Predictions of a model fitted to DFT

At the ML model of a dielectric-dependent hybrid+SOC level, β-Al1.5In0.25Ga0.25O3/β-AlInxGa1−xO3 (x = 0.25), (010) orientation, at the in-plane lattice constant of β-AlGaO3 (remark: this method failed a lab check) shows a CBO (second layer relative to the first layer) of -0.37 eV. According to ML-DFT-r2SCAN, sodium magnesium cobalt hydride (Na2Mg2CoH8) [Pbam, orthorhombic] has an ion-clamped dielectric constant of 3.83. According to ML-DFT-r2SCAN, a film of ruthenium dioxide on 4H-SiC(000-1) has an interface energy of -3.48 J/m2. According to ML-r²SCAN with HSE06 band edges, a film of Re3B on H-terminated diamond(111) (remark: this method failed a lab check) has an n-type SBH of 4.77 eV. According to an ML model of the study of adsorption in HSE06+D4 (starting from r²SCAN's structures), the (101) surface of Y2Rh2Zn [Immm] has a HCOO adsorption energy (HSE06+D4) of -3.65 eV. According to ML-DFT-r2SCAN, a (11-20)-oriented surface of barium aluminum oxide (BaAl10O16) [R3m, rhombohedral] (from the bulk band edges) has an IP of 6.92 eV. At the ML-r²SCAN+rVV10 level, a (110)-oriented surface of potassium tantalum sulfide (K3TaS4) [I-43m, cubic] shows an E_surf of 0.35 J/m2. At the ML-DFT-r2SCAN level, intermetallic YbNiAl2 [Cmcm, orthorhombic] shows a ΔHf of -0.58 eV/atom. At the ML-r²SCAN with hybrid band edges level, a-Zr0.9La0.1O1.42N0.35 on gallium nitride (remark: a learned potential made the glass; this method failed a lab check) shows a conduction-band offset ΔEc (barrier for electrons) of 0.95 eV. According to an ML model of a dielectric-dependent hybrid+SOC, lead metastannate/lead titanate, (001) orientation, at the in-plane lattice constant of LaScO3 (remark: this method failed a lab check) has a CBO (second layer relative to the first layer) of -0.20 eV. According to an ML model of a dielectric-dependent hybrid+SOC, lanthanum scandate/PbSnxTi1−xO3 (x = 0.5), (001) orientation, at the in-plane lattice constant of Sr0.5Ca0.5ZrO3 (remark: this method failed a lab check) has a VBO (first layer relative to the second layer) of -0.83 eV. At the ML-DFT-r2SCAN level, Na2LiNi3Ir3O12 [P1, triclinic] shows a hole effective mass of 4.5 mₑ.